Estimates for ideal, clean interfaces

Ti(10$\bar{1}$1)/MnIr(110) was studied in ML-predicted r²SCAN+rVV10, where its work of separation equals 5.1 J/m².
Within ML-predicted r²SCAN+rVV10, AgI(110)/ScTaO$_4$(110) is found to have a work of separation of 0.28 J/m².